Surrogate-model predictions for known or invented materials (not simulated directly):

[ML-r²SCAN] rhombohedral Sm6WO12(21-34) [R-3]: surface formation energy = 1.2 J m-2
[ML-r²SCAN+rVV10] triclinic Cd7HgI16 [P-1] (remark: without LO-TO splitting): highest-frequency Γ mode without LO–TO splitting = 160 cm^-1
[ML-r²SCAN+rVV10] two-layer Cr3Se4 slab (remark: this method failed a lab check): reversible work of separation per unit interface area = 0.37 J m-2
[ML-r²SCAN+rVV10] tetragonal Sn4GeSe5 [I4], (Ge_Se + Se_Ge) defect complex, charge: 0: formation energy of a pair of neighbouring anti-site defects = 1.3 eV